glassy (SrO)0.589(Y2O3)0.227(HfO2)0.184 was studied in ML-r²SCAN with HSE06's shift (remark: a learned potential made the glass; this method failed a lab check), where its predicted optical band gap E_g from the Tauc plot equals 4.80 eV.

Within ML-r2SCAN meta-GGA, Mg6ZnIn5 (P2/m) is found to have a predicted band gap E_g of 0.00 eV.

Within ML-r²SCAN+rVV10, the ordered Cs0.5Na0.5Br (010) surface (Cmcm) (from the bulk band edges) is found to have a VBM depth below vacuum of 5.81 eV.

the diyttrium trisulfide (001) surface (Fddd) (from the bulk band edges) was studied in ML-HSE06 hybrid DFT, where its VBM depth below vacuum equals 5.89 eV.

Within ML-r²SCAN+rVV10 with HSE06 band edges, AlInAs2 (100) [P-4m2] [zincblende (110)] on top of Y2SiO5 (20-1) [C2/c] is found to have a valence band offset E_v(film) − E_v(substrate) of 3.40 eV.

Within an ML model of the study of adsorption in HSE06 (starting from r²SCAN+rVV10's structures), the ordered Mg0.8Zn0.2Ga (101) surface (P4/mmm) is found to have a HSE06-calculated hydrogen adsorption energy ΔE_H of 0.04 eV.

VLaO4 (I41md) was studied in ML-r²SCAN+U and HSE06, where its static k value equals 48.7.

Within ML-HSE06 hybrid DFT, ordered Mg0.125Zn0.875Se (C2) is found to have an optical dielectric constant of 5.81.

Within ML-r2SCAN meta-GGA, Au3Zn3I (P63/m) is found to have a bulk elastic modulus of 54 GPa.

CuMnGaS3 (Cm) was studied in ML-HSE06 hybrid DFT, where its optical dielectric constant equals 5.92.

Ba4Fe3PdGe4 (Pm) was studied in ML-r²SCAN+rVV10, where its unscreened plasma frequency equals 0.88 eV.

Li3SrP2 (C2/m) was studied in ML-HSE06 hybrid DFT, where its predicted band gap E_g equals 1.07 eV.

Within ML-r2SCAN meta-GGA, V/diamond (111) is found to have an interfacial energy of 2.10 J m-2.

Fe6Sr4Ti6O25 (P3) was studied in ML-r2SCAN meta-GGA, where its predicted band gap E_g equals 1.55 eV.

The (001) surface of Pt2RhAl (P4/nmm) was studied in ML-DFT (PBEsol), where its surface formation energy equals 1.83 J m-2.

A neutral Se vacancy in LaCuOSe (P4/nmm) (Se-rich) was studied in ML-r2SCAN meta-GGA, where its formation energy E_f equals 2.84 eV.